Surrogate-model predictions

When the Ba(110)/Mn5Si3-structured Ti5Si3(10−10) interface is calculated with surrogate r2SCAN+rVV10 (remark: this method has passed no lab check, and failed one on pairs that react), the work of separation is 1.85 J m⁻². We ran surrogate r2SCAN+rVV10 on Au(110) [Fm-3m]/AgBr(100) [Fm-3m] (remark: this method failed a lab check: work of separation) and found that its work of separation is 1.19 J m⁻². When Pt2Si(112) [I4/mmm]/TaAs2(20-1) [C2/m] is calculated with surrogate r2SCAN+rVV10, the work of separation is 2.21 J m⁻². When ScNiSb(110) [F-43m]/CdZnTe2(001) [P-4m2] [zincblende (100)] is calculated with surrogate r2SCAN+rVV10, the work of separation is 1.05 J m⁻². We ran surrogate r2SCAN+rVV10 on Ba4Ta2O9(0001) [P6_3/m]/CsBr(110) [Pm-3m] and found that its work of separation is 0.6 J m⁻². We ran surrogate r2SCAN+rVV10 on Os(0001) on HfSi2(111) (C49 structure) (remark: this method has passed no lab check, and failed one on pairs that react) and found that its work of separation is 4.47 J m⁻². When Cu(111) [Fm-3m]/Sr4P2O(110) [I4/mmm] is calculated with surrogate r2SCAN+rVV10 (remark: this method failed a lab check: work of separation), the work of separation is 0.88 J m⁻². When Ta3AlC2(0001) [P6_3/mmc]/Th2N2Te(103) [I4/mmm] is calculated with surrogate r2SCAN+rVV10 (remark: this method failed a lab check: work of separation), the work of separation is 2.29 J m⁻². We ran surrogate r2SCAN+rVV10 on Pm-3m PdCu3(110) on F-43m TaRuSb(110) (remark: this method failed a lab check: work of separation) and found that its work of separation is 3.28 J m⁻². When the Ru(0001)/Co2Si-structured Ni2Si(210) interface is calculated with surrogate r2SCAN+rVV10 (remark: this method has passed no lab check, and failed one on pairs that react), the work of separation is 4.52 J m⁻². We ran surrogate r2SCAN+rVV10 on P42/mnm TaO2(100) on I4/mmm In(101) and found that its work of separation is 0.38 J m⁻². We ran surrogate r2SCAN+rVV10 on LaRu2(110) [Fd-3m]/C(110) [Fd-3m] (remark: this method failed a lab check: work of separation) and found that its work of separation is 4.46 J m⁻². We ran surrogate r2SCAN+rVV10 on Co2MnAl(100) [Fm-3m]/SrHfO3(010) [Pnma] (remark: this method failed a lab check: work of separation) and found that its work of separation is 2.17 J m⁻². When V3B2(201) [P4/mbm]/LaScO3(100) [Pnma] is calculated with surrogate r2SCAN+rVV10 (remark: this method failed a lab check: work of separation), the work of separation is 2.49 J m⁻². When BeTe(111)B [F-43m]/MgBe2N2(0001) [P-3m1] is calculated with surrogate r2SCAN+rVV10, the work of separation is 0.78 J m⁻². We ran surrogate r2SCAN+rVV10 on P6/mmm MgB2(10-10) on Cmcm CaTi2O4(010) and found that its work of separation is 3.51 J m⁻². When Ta2Si(112) [I4/mcm]/InGaO3(10-12) [P6_3/mmc] is calculated with surrogate r2SCAN+rVV10 (remark: this method failed a lab check: work of separation), the work of separation is 2.84 J m⁻². When Sr(10-10) [P6_3/mmc]/PtGe2(110) [Pnnm] is calculated with surrogate r2SCAN+rVV10, the work of separation is 1.93 J m⁻². We ran surrogate r2SCAN+rVV10 on P63/mmc Ti2AlN(0001) on Pm-3m YbIn(110) and found that its work of separation is 3.17 J m⁻². We ran surrogate r2SCAN+rVV10 on F-43m InP(110) on Fm-3m KI(110) and found that its work of separation is 0.31 J m⁻². When ScS(100) [Fm-3m]/K3AuO(100) [Pm-3m] is calculated with surrogate r2SCAN+rVV10 (remark: this method failed a lab check: work of separation), the work of separation is 0.39 J m⁻². We ran surrogate r2SCAN+rVV10 on Pm-3n V3Si(110) on Fm-3m CeO2(110) (remark: this method failed a lab check: work of separation) and found that its work of separation is 3.46 J m⁻². When Lu(10-10) [P6_3/mmc]/YTaO4(001) [P2/c] is calculated with surrogate r2SCAN+rVV10 (remark: this method failed a lab check: work of separation), the work of separation is 1.99 J m⁻². We ran surrogate r2SCAN+rVV10 on VB(010) [Cmcm]/TbAs(100) [Fm-3m] and found that its work of separation is 3.13 J m⁻². We ran surrogate r2SCAN+rVV10 on Zr3AlN(010) [Cmcm]/Ti6O(0001) [P-31c] and found that its work of separation is 3.79 J m⁻². When Sr4As2O(001) [I4/mmm]/SiC2N4(100) [Pn-3m] is calculated with surrogate r2SCAN+rVV10, the work of separation is 0.77 J m⁻². When Hf(0001) [P6_3/mmc]/Ag2SO4(011) [Fddd] is calculated with surrogate r2SCAN+rVV10 (remark: this method failed a lab check: work of separation), the work of separation is 2.86 J m⁻². We ran surrogate r2SCAN+rVV10 on Pm-3m TiRe(100) on P63/mmc Mo2GaC(0001) and found that its work of separation is 5.93 J m⁻². When FeAs2(010) [Pnnm]/SiGe(110) [F-43m] is calculated with surrogate r2SCAN+rVV10, the work of separation is 1.45 J m⁻². When ZrTe(10-11) [P-6m2]/PtGe(101) [Pnma] is calculated with surrogate r2SCAN+rVV10, the work of separation is 2.59 J m⁻². When AlAs(111)A [F-43m]/CdS(111)A [F-43m] is calculated with surrogate r2SCAN+rVV10, the work of separation is 1.18 J m⁻². We ran surrogate r2SCAN+rVV10 on Cu(110) [Fm-3m]/Mo3B2(100) [P4/mbm] and found that its work of separation is 4.24 J m⁻².